Surrogate-model predictions

estimated r2SCAN+rVV10 gives a film of cubic TbZn (111) on cubic FeSi (110) (remark: this method failed a lab check: work of separation) a separation work of 3.41 J/m2.

estimated r2SCAN+rVV10 gives the 4H-structured SiC (10−10)–Ni (111) interface (remark: this method failed its lab check) an ideal work of separation (W_sep) of 3.6 J/m2.